Estimated by a model fitted to DFT

crystal, symmetry, case, theory, binding energy (positive if they attract) (Mn_Si(0) + F_i(+1) → Mn_Si–F_i(+1)) [eV]
diamond cubic Si, Fd-3m, substitutional Mn on the Si site paired with a single F interstitial at nearest-neighbour distance, ML-estimated HSE06, 0.75